Output of a DFT surrogate for possibly hypothetical materials

| Compound | Symmetry | Method | v_m [km/s] |
|---|---|---|---|
| Ca2Ag2Al3 | C2/m, no. 12 | ML-r2SCAN | 3.19 |
| Ti3Se2S2 | C2/m, no. 12 | ML-r2SCAN | 3.73 |
| MgMn4Cr2O12 | C2, no. 5 | ML-r2SCAN+U | 4.38 |
| Ag3Ga | P63/mmc, no. 194 | ML-r2SCAN | 1.74 |
| IrB7O12 | Im-3 | ML-r2SCAN | 3.14 |
| AgHgInS3 | Cm | ML-r2SCAN+rVV10 | 1.71 |
| La3CoIn | P63/mmc, no. 194 | ML-r2SCAN | 1.97 |
| Cr2TeO6 | P-31m, no. 162 | ML-r2SCAN+U | 5.12 |
| Tl3Sc2Br9 | P-31c | ML-r2SCAN+rVV10 | 1.40 |
| Ti10Sn6Ir | P1 | ML-r2SCAN | 3.16 |
| KV2O5 | P21/c, no. 14 | ML-r2SCAN+U | 2.84 |
| Ba3Rh4Bi2 | C2/m, no. 12 | ML-r2SCAN+rVV10 | 1.75 |
| Lu3AlGa2As6 | Pmm2, no. 25 | ML-r2SCAN+rVV10 | 2.82 |
| Ta2Fe3N | P63/mmc, no. 194 | ML-r2SCAN | 3.54 |
| Na9Cu3TeS3 | Pm, no. 6 | ML-r2SCAN | 2.32 |
| Ca4CdO5 | I4/m, no. 87 | ML-r2SCAN | 4.59 |